Within ML-r2SCAN with HSE06 band edges, NiSb2 on Si(001) (remark: this method failed a lab check) is found to have an n-type SBH of 0.6 eV.